Surrogate-model predictions

With surrogate HSE06, we obtain for an In atom occupying a Hf site next to P replacing an O atom in monoclinic HfO2 a E_B (neutral) of 2.77 eV.
Calculations on substitutional Be on the Si sublattice beside B in place of one Si atom in 3C-SiC with estimated HSE06 (remark: shallow levels aren't counted) yield a -2/-3 thermodynamic level (from VBM) of 2.05 eV.
Calculations on a C_Ga substitution paired with interstitial Li in wurtzite GaN with ML-estimated HSE06 yield a binding energy of the pair in charge state +1 of 0.66 eV.